About these data: all values are estimated by a machine-learned model of the named method and are neither calculated nor measured. Some random noise has been added.

Modelling the W (110)/Ta-terminated TaN (0001) (tungsten carbide structure) stack with 0.14 ML of sulfur between the layers (remark: this method has passed no lab check, and failed one on pairs that react) with ML-r2SCAN+rVV10, one finds that the relaxed interfacial work of separation is about 4.3 J m-2.
Modelling the Mo–P complex (Mo$_{W}$–P$_{Se}$) in 2H-tungsten(IV) selenide (P6$_3$/mmc) with ML-HSE06, one finds that the E$_{bind}$ for neutral defects (> 0 is attractive) is 0.6 eV.
The entry for interstitial sulfur at the boundary between Ge (001) and a film of a-Lu₂O₃ (remark: an idealized interface; a learned potential made the glass) records the ML-r²SCAN best-site segregation energy as about -1.9 eV.
The work of separation obtained with ML-r²SCAN for Cu (111) deposited over oxygen at a dose of 7.6e14 cm^-2 on TaSi₂ (0001) (C40 structure) (remark: not checked against measurements) is 0.90 J m-2.
The entry for a film of CuAu (101) on ZrO₂ (001) (tetragonal zirconia structure) with fluorine at a dose of 1.2e15 cm^-2 at the interface (remark: not checked against measurements) records the ML-r²SCAN relaxed film-substrate work of separation as about 1.4 J m-2.
According to ML-HSE06, the binding energy Eb (neutral pair from neutral constituents, positive = bound) for a Ga substitutional on Ge next to a Pd substitutional on Si (Ga_Ge–Pd_Si) in zinc-blende Si0.5Ge0.5 (alloy in an ordered configuration) equals 0.22 eV.
At the ML-r²SCAN level, the relaxed work of separation for Al₂O₃ (11-20) (corundum structure) coated with Pd (001), with boron impurities at 1.3e15 cm⁻² at the boundary (remark: not checked against measurements) is about 0.69 J m-2.
ML-r²SCAN puts the interface segregation energy for an interface between Rh₂Si and Si (111) containing one titanium atom in an interstitial position (remark: an idealized interface) at -2.7 eV.
In the case of Sn (100) on Al₂O₃ (0001) (corundum structure) with fluorine at an areal density of 13.6 nm^-2 where the two meet (remark: not checked against measurements), the relaxed film-substrate work of separation from ML-r²SCAN is 1.1 J m-2.
Estimated full dissociation energy (cost of separating the cluster into a vacancy and individual dopants, all neutral) for a complex of one vacancy and three Se on adjoining lattice sites in diamond cubic Si (ML-HSE06): 7.8 eV.
For an interstitial chlorine atom complexed with an interstitial chromium atom in silicon-I, the ML-HSE06 association energy for neutral defects (energy released on pairing) is 0.23 eV.
The ML-HSE06 value of the overall binding energy for a vacant site bordered by two N and two S in substitutional positions in diamond cubic Si (Fd-3m) (remark: all defects neutral) is about 10.7 eV.
Entry for the Ag (111)/Ti₅Si₃ (10-10) (Mn5Si3 structure) interface with hydrogen at 8.6 atoms per nm² (remark: not checked against measurements): ML-r²SCAN relaxed separation energy per unit area = about 1.3 J m-2.
We report the ML-r²SCAN segregation energy per atom (most stable interface position minus a position inside the semiconductor) for substitutional selenium at the a-La₂O₃/Ge (001) interface (remark: an idealized interface; a learned potential made the glass) as -1.6 eV.
For the neutral-interstitial binding energy for Ge (germanium) containing one iron atom in an interstitial position attached to the dopant-decorated vacancy AsV, the ML-HSE06 value is 3.7 eV.
The entry for a vacancy with one B and two S on neighbouring lattice sites in diamond-cubic Ge (Fd-3m, No. 227) records the ML-HSE06 vacancy-dopant cluster binding energy (amount by which the neutral cluster lies below all its isolated neutral parts) as 4.9 eV.
The work of adhesion (energy per area to part the interface into relaxed surfaces, leaving the impurity where the energy is lower) for Ta (110) deposited over boron at an areal density of 11.3 nm^-2 on TiSi₂ (010) (C54 structure) (remark: not checked against measurements), according to ML-r²SCAN, is about 4.10 J m-2.
Entry for one aluminum atom in an interstitial position at the Ge (111) face beneath a layer of Mo (remark: an idealized interface): ML-r²SCAN interface segregation energy (lowest-energy interface site minus semiconductor bulk site) = -3.47 eV.
